{"compound": "Ca4SeTe3", "space_group": "No. 65", "method": "ML-r2SCAN+rVV10", "remark": "without LO-TO splitting", "highest optical phonon frequency at Γ [cm⁻¹]": 216}
{"compound": "Ir6Ge5Pt2", "space_group": "No. 189", "method": "ML-r²SCAN", "remark": "without LO-TO splitting", "highest optical phonon frequency at Γ [cm⁻¹]": 276}
{"compound": "L21 InCu2Ce", "method": "ML-r²SCAN", "remark": "without LO-TO splitting", "highest optical phonon frequency at Γ [cm⁻¹]": 153}
{"compound": "TlSbO3", "space_group": "P6322", "method": "ML-HSE06", "remark": "without LO-TO splitting", "highest optical phonon frequency at Γ [cm⁻¹]": 705}